Task: estimate the ML-HSE result for V5GaGePd (No. 129).
Answer: estimated bandgap energy 0.00 eV

Q: What does ML-HSE give for Ba4Lu2Zr2Se11 (No. 2)?
A: The estimated bandgap energy is 1.44 eV.

Q: What does ML-HSE give for Y2MgZrO6 (No. 14)?
A: The estimated bandgap energy is 6.23 eV.

Q: What does ML-DD-r2SCANH with spin-orbit coupling give for RbSc(SeO3)2 (P63mc)?
A: The estimated bandgap energy is 7.44 eV.

Q: What does ML-HSE give for RbAl7O2N6 (No. 119)?
A: The estimated bandgap energy is 4.71 eV.

Task: estimate the ML-G0W0 with spin-orbit coupling result for Li2AsF5 (Cm).
Answer: estimated bandgap energy 9.40 eV

Q: What does ML-HSE give for Ba2Ti2Ge3O12 (No. 1)?
A: The estimated bandgap energy is 4.67 eV.

Q: What does ML-HSE give for C4H6FCsN2O6Se (P-1)?
A: The estimated bandgap energy is 5.79 eV.